Mg$_{3}$GeTe$_{4}$ (space group R3m) / ML-r2SCAN+rVV10 / mean linear thermal expansion at 300 K: 8.2 ppm/K